Values estimated by a neural network for known or invented materials (not first-principles results).

At the ML-hybrid DFT (HSE06) level, CaB2TeO6 (space group Pna21) shows a high-frequency dielectric constant of 3.27.
According to ML-HSE06 with spin–orbit coupling, the junction between Hg0.5625Zn0.3125Mg0.125Se and GaSb0.5As0.5 on ZnSe0.75Te0.25(110) (remark: this method failed a lab check) has a conduction band offset Ec(GaAs0.5Sb0.5) − Ec(Hg0.5625Zn0.3125Mg0.125Se) of 0.88 eV.